Neural-network predictions (not first-principles results)

1. Fe-Co-Cu metallic glass (29 at.% Co and 19 at.% Cu, balance Fe): ML-r2SCAN (remark: a learned potential made the glass; the modulus is about 15% above a fully relaxed glass's) Young's modulus E 142 GPa
2. amorphous Hf40Ba33Al27 oxide: ML-r2SCAN+rVV10 (remark: a learned potential made the glass) Young's modulus E 79 GPa
3. amorphous Fe51B28P21: ML-r2SCAN (remark: a learned potential made the glass; the modulus is about 15% above a fully relaxed glass's) Young's modulus E 183 GPa
4. a-HfAlON (23.6 at.% Hf, 13.8 at.% Al, 51.9 at.% O and 10.6 at.% N): ML-r2SCAN+rVV10 (remark: a learned potential made the glass) Young's modulus E 161 GPa
5. amorphous C59Si22H19 at 2.495 g/cm³: ML-r2SCAN+rVV10 (remark: a learned potential made the glass) Young's modulus E 216 GPa
6. amorphous Ti42Nb38Ge20 oxide: ML-r2SCAN+rVV10 (remark: a learned potential made the glass) Young's modulus E 83 GPa
7. a-Te-Sn-S (38 at.% Sn and 17 at.% S, balance Te): ML-r2SCAN+rVV10 (remark: a learned potential made the glass) Young's modulus E 24 GPa
8. amorphous Ga27Ta14Se59: ML-r2SCAN+rVV10 (remark: a learned potential made the glass) Young's modulus E 39 GPa